Estimated by a model fitted to DFT

At the surrogate r2SCAN+rVV10 level, an Ir (100) [Fm-3m]/CoGe2 (111) [Cmce] stack shows a work of separation of 4.51 J/m^2. At the surrogate r2SCAN+rVV10 level, a NbSb2 (10-1) [C2/m]/Ni3Sn4 (20-1) [C2/m] stack shows a work of separation of 1.36 J/m^2. At the surrogate r2SCAN+rVV10 level, a Co2MnSn (111) [Fm-3m]/MgCu2 (111) [Fd-3m] stack shows a work of separation of 3.41 J/m^2. At the surrogate r2SCAN+rVV10 level, an Ag (111) [Fm-3m]/RbI (110) [Fm-3m] stack (remark: this method failed a lab check: work of separation) shows a work of separation of 0.39 J/m^2. According to surrogate r2SCAN+rVV10, a Ca2SnO4 (010) [Pbam]/InGaN2 (010) [Pmc2_1] [wurtzite (10-10)] stack has a work of separation of 1.69 J/m^2. According to surrogate r2SCAN+rVV10, a CuAu (110) [P4/mmm]/In (110) [I4/mmm] stack has a work of separation of 2.02 J/m^2. At the surrogate r2SCAN+rVV10 level, Pnma ZrPtGe(001) on P63/mmc Zr2InN(0001) shows a work of separation of 4.08 J/m^2. According to surrogate r2SCAN+rVV10, an Ag3AsS4 (010) [Pmn2_1]/SnTe (111) [Fm-3m] stack has a work of separation of 0.36 J/m^2. At the surrogate r2SCAN+rVV10 level, a Ti3Al (10-10) [P6_3/mmc]/PdGe (011) [Pnma] stack shows a work of separation of 3.01 J/m^2. At the surrogate r2SCAN+rVV10 level, an Au (111) [Fm-3m]/Mo3Al2C (100) [P4_132] stack shows a work of separation of 3.01 J/m^2. According to surrogate r2SCAN+rVV10, a Rb2HgO2 (001) [I4/mmm]/ZnF2 (110) [P4_2/mnm] stack has a work of separation of 0.33 J/m^2. At the surrogate r2SCAN+rVV10 level, a Li3As (10-10) [P6_3/mmc]/Ga4GeO8 (20-1) [C2/m] stack shows a work of separation of 0.83 J/m^2. At the surrogate r2SCAN+rVV10 level, Ce(111) on Sr-ended SrMoO3(001) (cubic perovskite structure) (remark: this method has passed no lab check, and failed one on pairs that react) shows a work of separation of 1.78 J/m^2. According to surrogate r2SCAN+rVV10, a Tm2O2S (0001) [P-3m1]/Rb2PbCl6 (111) [Fm-3m] stack has a work of separation of 0.44 J/m^2. According to surrogate r2SCAN+rVV10, the Tl (0001)/B-terminated NbB2 (0001) interface (remark: this method has passed no lab check, and failed one on pairs that react) has a work of separation of 1.52 J/m^2. According to surrogate r2SCAN+rVV10, a Na (100) [Im-3m]/CuI (100) [F-43m] stack (remark: this method failed a lab check: work of separation) has a work of separation of 0.54 J/m^2. According to surrogate r2SCAN+rVV10, Pm-3m ZrRh3(110) on Pnma Sr3SiO(100) (remark: this method failed a lab check: work of separation) has a work of separation of 2.55 J/m^2. According to surrogate r2SCAN+rVV10, a HfO2 (010) [Pbca]/BaF2 (111) [Fm-3m] stack has a work of separation of 1.53 J/m^2. According to surrogate r2SCAN+rVV10, a PtIn2 (111) [Fm-3m]/BaMg2P2 (0001) [P-3m1] stack (remark: this method failed a lab check: work of separation) has a work of separation of 1.64 J/m^2. At the surrogate r2SCAN+rVV10 level, a RbF (100) [Fm-3m]/Cu2ZnGeSe4 (101) [I-42m] stack shows a work of separation of 0.24 J/m^2. At the surrogate r2SCAN+rVV10 level, Pm-3m YPt3(110) on Fm-3m LiH(100) (remark: this method failed a lab check: work of separation) shows a work of separation of 2.49 J/m^2. According to surrogate r2SCAN+rVV10, Fm-3m Na2O(110) on F-43m CdSe(110) has a work of separation of 0.61 J/m^2. According to surrogate r2SCAN+rVV10, a RuAs2 (001) [Pnnm]/ZrO2 (111) [Fm-3m] stack has a work of separation of 1.02 J/m^2. According to surrogate r2SCAN+rVV10, a Pm (0001) [P6_3/mmc]/Co2MnGe (110) [Fm-3m] stack has a work of separation of 3.26 J/m^2. At the surrogate r2SCAN+rVV10 level, a LuMg (100) [Pm-3m]/SrAl4O7 (110) [C2/c] stack (remark: this method failed a lab check: work of separation) shows a work of separation of 2.47 J/m^2. According to surrogate r2SCAN+rVV10, the AgMg (110)/Sn-terminated Zr2SnC (0001) interface (remark: this method has passed no lab check, and failed one on pairs that react) has a work of separation of 1.96 J/m^2. At the surrogate r2SCAN+rVV10 level, I41/amd ScPO4(100) on Fm-3m Li2Te(111) shows a work of separation of 0.51 J/m^2. At the surrogate r2SCAN+rVV10 level, a Tc (0001) [P6_3/mmc]/P2O5 (100) [Pnma] stack (remark: this method failed a lab check: work of separation) shows a work of separation of 0.45 J/m^2. At the surrogate r2SCAN+rVV10 level, a GaAs (100) [F-43m]/Ge (100) [Fd-3m] stack shows a work of separation of 1.84 J/m^2. At the surrogate r2SCAN+rVV10 level, P63/mmc Cr2AlC(0001) on Fd-3m Bi2Ru2O7(111) shows a work of separation of 3.61 J/m^2. According to surrogate r2SCAN+rVV10, a W (100) [Im-3m]/Co2B (101) [I4/mcm] stack has a work of separation of 5.6 J/m^2. According to surrogate r2SCAN+rVV10, a TaNi2 (112) [I4/mmm]/InSb (110) [F-43m] stack (remark: this method failed a lab check: work of separation) has a work of separation of 2.18 J/m^2.